Surrogate-model predictions

hexagonal Ti(0001)/tetragonal CoGa3(001) interface
functional: estimated r2SCAN+rVV10
work of separation: 3.9 J/m^2

orthorhombic NiSi(111)/hexagonal ScAl3C3(0001) interface
functional: estimated r2SCAN+rVV10
remark: this method failed a lab check: work of separation
work of separation: 2.8 J/m^2

Fm-3m TaN(100) on Cmcm ZrGe2(010)
functional: estimated r2SCAN+rVV10
work of separation: 2.7 J/m^2

monoclinic AlWO4(20-1)/rhombohedral Ag3AsSe3(11-20) interface
functional: estimated r2SCAN+rVV10
work of separation: 0.4 J/m^2

pyrochlore Bi2Ru2O7(100)/cubic MnS(100) interface
functional: estimated r2SCAN+rVV10
remark: this method failed a lab check: work of separation
work of separation: 1.2 J/m^2

cubic Mo3Si(110)/tetragonal CuGaSe2(110) interface
functional: estimated r2SCAN+rVV10
remark: this method failed a lab check: work of separation
work of separation: 2.8 J/m^2

tetragonal Ir3Si(101)/tetragonal Co2B(101) interface
functional: estimated r2SCAN+rVV10
work of separation: 4.6 J/m^2

hexagonal YCu5(10-10)/tetragonal CuAlS2(101) interface
functional: estimated r2SCAN+rVV10
remark: this method failed a lab check: work of separation
work of separation: 1.7 J/m^2

Pm-3m HoTl(100) on R-3c LaCuO3(01-12)
functional: estimated r2SCAN+rVV10
work of separation: 6.6 J/m^2

tetragonal V5Si3(100)/orthorhombic KAs(001) interface
functional: estimated r2SCAN+rVV10
remark: this method failed a lab check: work of separation
work of separation: 1.4 J/m^2

P-62m SrAs(10-10) on I-42d CuGaTe2(110)
functional: estimated r2SCAN+rVV10
work of separation: 1 J/m^2

cubic HfRu(111)/rhombohedral RbHoS2(10-14) interface
functional: estimated r2SCAN+rVV10
remark: this method failed a lab check: work of separation
work of separation: 1.7 J/m^2

fcc Pt(100)/tetragonal ZnSiAs2(100) interface
functional: estimated r2SCAN+rVV10
remark: this method failed a lab check: work of separation
work of separation: 3.1 J/m^2

rutile RuO2(100)/rhombohedral Ni3C(01-12) interface
functional: estimated r2SCAN+rVV10
work of separation: 2.6 J/m^2

fcc Pt(100)/monoclinic Ni3Sn4(100) interface
functional: estimated r2SCAN+rVV10
work of separation: 3.8 J/m^2

tetragonal TiH2(101)/tetragonal Pt3Ge(101) interface
functional: estimated r2SCAN+rVV10
work of separation: 2.6 J/m^2

hexagonal Zr3Al3C5(0001)/fluorite CaF2(111) interface
functional: estimated r2SCAN+rVV10
remark: this method failed a lab check: work of separation
work of separation: 1 J/m^2

tetragonal Ta2Ni(101)/cubic RuAl(100) interface
functional: estimated r2SCAN+rVV10
work of separation: 6.5 J/m^2

cubic GaP(110)/orthorhombic Sr2Ta2O7(010) interface
functional: estimated r2SCAN+rVV10
work of separation: 0.9 J/m^2

cubic KMgF3(100)/tetragonal LaCuOS(102) interface
functional: estimated r2SCAN+rVV10
work of separation: 0.9 J/m^2

cubic Pd16S7(110)/bcc Cr(110) interface
functional: estimated r2SCAN+rVV10
work of separation: 3.9 J/m^2

hexagonal Tb(0001)/cubic TaC(100) interface
functional: estimated r2SCAN+rVV10
work of separation: 2.8 J/m^2

hexagonal V2AlC(0001)/cubic CuI(111)A interface
functional: estimated r2SCAN+rVV10
remark: this method failed a lab check: work of separation
work of separation: 1.6 J/m^2

tetragonal BaO2(110)/tetragonal GeO2(100) interface
functional: estimated r2SCAN+rVV10
work of separation: 0.6 J/m^2